# Approximate values from a learned model for real and hypothetical materials (not first-principles results)

We ran ML-r2SCAN+rVV10 on Ta₀.₅₉Hf₀.₂₇Si₀.₁₄O₂.₂₉₅ glass (remark: a learned potential made the glass) and found that its Young's modulus E is 95 GPa.
We ran ML-r2SCAN+rVV10 on amorphous Hf69Ge31 oxynitride with 14% N (remark: a learned potential made the glass) and found that its Young's modulus E is 130 GPa.
We ran ML-r2SCAN on non-crystalline B₄Fe₇₈P₁₁Ta₇ (remark: a learned potential made the glass; the modulus is about 15% above a fully relaxed glass's) and found that its Young's modulus E is 149 GPa.
We ran ML-r2SCAN+rVV10 on Si₀.₆₄B₀.₂₇C₀.₀₉ glass (ρ = 3.221 g/cm³) (remark: a learned potential made the glass) and found that its Young's modulus E is 237 GPa.
When Al₀.₅₁Lu₀.₄₅Si₀.₀₄OxNy glass (N/(N+O) = 0.35) is calculated with ML-r2SCAN+rVV10 (remark: a learned potential made the glass), the Young's modulus E is 142 GPa.
We ran ML-r2SCAN+rVV10 on In₀.₇₇Hf₀.₁₅Ge₀.₀₈O₁.₆₁₅ glass (remark: a learned potential made the glass) and found that its Young's modulus E is 110 GPa.
We ran ML-r2SCAN+rVV10 on Sb₅₁Ti₄₉ glass (remark: a learned potential made the glass) and found that its Young's modulus E is 70 GPa.
When Si₀.₈₉Sr₀.₁₁OxNy glass (N/(N+O) = 0.17) is calculated with ML-r2SCAN+rVV10 (remark: a learned potential made the glass), the Young's modulus E is 85 GPa.
We ran ML-r2SCAN+rVV10 on Al₀.₈₁Si₀.₁₆Ca₀.₀₃O₁.₅₆₅ glass (remark: a learned potential made the glass) and found that its Young's modulus E is 137 GPa.
When Hf₀.₄₃Zr₀.₃₉La₀.₁₈O₁.₉₁ glass is calculated with ML-r2SCAN+rVV10 (remark: a learned potential made the glass), the Young's modulus E is 127 GPa.
We ran ML-r2SCAN+rVV10 on Ge₃S₃₄Si₃Te₆₀ glass (remark: a learned potential made the glass) and found that its Young's modulus E is 17.5 GPa.
We ran ML-r2SCAN+rVV10 on Ge₂₈La₃₇Te₃₅ glass (remark: a learned potential made the glass) and found that its Young's modulus E is 42.4 GPa.
We ran ML-r2SCAN+rVV10 on amorphous Ti oxynitride with 73% N (remark: a learned potential made the glass) and found that its Young's modulus E is 170 GPa.
When amorphous B79Nb21 oxide is calculated with ML-r2SCAN+rVV10 (remark: a learned potential made the glass), the Young's modulus E is 40.3 GPa.
We ran ML-r2SCAN+rVV10 on Ta₀.₆₆Zn₀.₂₂Hf₀.₁₂O₂.₁₁ glass (remark: a learned potential made the glass) and found that its Young's modulus E is 100 GPa.
We ran ML-r2SCAN+rVV10 on amorphous Zr45Ta26Mg17Y12 oxide (remark: a learned potential made the glass) and found that its Young's modulus E is 123 GPa.